Q: What does ML-r2SCAN+rVV10 with HSE06 band edges give for AgMg(110) on SiO2(0001) (quartz structure)?
A: The Schottky barrier Φn is 1.82 eV.

Task: estimate the ML-r2SCAN+rVV10 with HSE06 band edges result for CuAu(101)/ZnO(10−10) (wurtzite structure).
Answer: Schottky barrier Φn 0.45 eV

Q: What does ML-r2SCAN+rVV10 with HSE06 band edges give for TiAl(101)/ZnTiO₃(0001) (ilmenite structure)?
A: The Schottky barrier Φn is 0.84 eV.

Task: estimate the ML-r2SCAN+rVV10 with HSE06 band edges result for Tl(0001)/CaF₂(111) (fluorite structure).
Answer: Schottky barrier Φn 3.21 eV

Task: estimate the ML-r2SCAN+rVV10 with HSE06 band edges result for Re(0001)/NaTaO₃(120) (orthorhombic perovskite structure).
Answer: Schottky barrier Φn 0.34 eV

Q: What does ML-r2SCAN+rVV10 with HSE06 band edges give for Mo(110) on SrO(001) (rock salt structure)?
A: The Schottky barrier Φn is 1.54 eV.

Task: estimate the ML-r2SCAN+rVV10 with HSE06 band edges result for TiN(001)/Bi₂O₃(010) (bismite structure).
Answer: Schottky barrier Φn 0.55 eV

Q: What does ML-r2SCAN+rVV10 with HSE06 band edges give for Ag(111)/YF₃(001) (β-YF3 structure)?
A: The Schottky barrier Φn is 4.49 eV.

Q: What does ML-r2SCAN+rVV10 with HSE06 band edges give for Os(0001) on NaTaO3(001) (orthorhombic perovskite structure)?
A: The Schottky barrier Φn is 0.59 eV.

Task: estimate the ML-r2SCAN+rVV10 with HSE06 band edges result for Cu₃Au(111)/YAlO₃(010) (orthorhombic perovskite structure).
Answer: Schottky barrier Φn 4.21 eV

Task: estimate the ML-r2SCAN+rVV10 with HSE06 band edges result for Zn(0001)/YPO₄(100) (zircon structure).
Answer: Schottky barrier Φn 3.29 eV

Q: What does ML-r2SCAN+rVV10 with HSE06 band edges give for NiAl(110)/Na₂O(111) (antifluorite structure)?
A: The Schottky barrier Φn is 2.63 eV.

Q: What does ML-r2SCAN+rVV10 with HSE06 band edges give for Zn(0001)/LiF(001) (rock salt structure)?
A: The Schottky barrier Φn is 5.94 eV.

Q: What does ML-r2SCAN+rVV10 with HSE06 band edges give for RuAl(110)/ScPO₄(100) (zircon structure)?
A: The Schottky barrier Φn is 2.14 eV.

Q: What does ML-r2SCAN+rVV10 with HSE06 band edges give for Tl(0001) on Al2O3(01−12) (corundum structure)?
A: The Schottky barrier Φn is 3.73 eV.

Task: estimate the ML-r2SCAN+rVV10 with HSE06 band edges result for Be(0001)/YTaO₄(010) (M′-fergusonite structure).
Answer: Schottky barrier Φn 1.22 eV

Task: estimate the ML-r2SCAN+rVV10 with HSE06 band edges result for Ru(0001) on BaO-ended BaZrO3(001) (cubic perovskite structure).
Answer: Schottky barrier Φn 2.07 eV

Q: What does ML-r2SCAN+rVV10 with HSE06 band edges give for Re(0001) on In2O3(11−20) (corundum structure)?
A: The Schottky barrier Φn is -0.51 eV.

Q: What does ML-r2SCAN+rVV10 with HSE06 band edges give for Au(111)/Mg-terminated KMgF₃(001) (cubic perovskite structure)?
A: The Schottky barrier Φn is 5.48 eV.

Task: estimate the ML-r2SCAN+rVV10 with HSE06 band edges result for CuAu(101) on ZnF2(100) (rutile structure).
Answer: Schottky barrier Φn 1.44 eV

Task: estimate the ML-r2SCAN+rVV10 with HSE06 band edges result for Pb(001)/NaTaO₃(010) (orthorhombic perovskite structure).
Answer: Schottky barrier Φn 0.61 eV

Task: estimate the ML-r2SCAN+rVV10 with HSE06 band edges result for Ir(111)/LaAlO₃(10−10) (rhombohedral perovskite structure).
Answer: Schottky barrier Φn 2.57 eV

Q: What does ML-r2SCAN+rVV10 with HSE06 band edges give for V(110)/C(110) (diamond structure)?
A: The Schottky barrier Φn is 4.02 eV.

Task: estimate the ML-r2SCAN+rVV10 with HSE06 band edges result for Cu(111)/BaWO₄(001) (scheelite structure).
Answer: Schottky barrier Φn 2.13 eV

Q: What does ML-r2SCAN+rVV10 with HSE06 band edges give for Zn(0001)/HfO₂(210) (polar orthorhombic hafnia structure)?
A: The Schottky barrier Φn is 2.35 eV.

Task: estimate the ML-r2SCAN+rVV10 with HSE06 band edges result for Cr(110) on LaOCl(001) (matlockite structure).
Answer: Schottky barrier Φn 1.39 eV

Q: What does ML-r2SCAN+rVV10 with HSE06 band edges give for Cd(0001)/SiO₂(110) (rutile structure)?
A: The Schottky barrier Φn is 2.51 eV.

Q: What does ML-r2SCAN+rVV10 with HSE06 band edges give for Fe(110)/Sb₂O₃(100) (valentinite structure)?
A: The Schottky barrier Φn is 1.08 eV.

Task: estimate the ML-r2SCAN+rVV10 with HSE06 band edges result for TiAl(101)/CeO₂(111) (fluorite structure).
Answer: Schottky barrier Φn 0.63 eV

Q: What does ML-r2SCAN+rVV10 with HSE06 band edges give for CoAl(110)/CaTiO₃(100) (orthorhombic perovskite structure)?
A: The Schottky barrier Φn is 0.15 eV.

Task: estimate the ML-r2SCAN+rVV10 with HSE06 band edges result for Sr(111) on Ca-ended CaSnO3(010) (orthorhombic perovskite structure).
Answer: Schottky barrier Φn -0.05 eV

Q: What does ML-r2SCAN+rVV10 with HSE06 band edges give for Cr(110) on CdF2(111) (fluorite structure)?
A: The Schottky barrier Φn is 0.17 eV.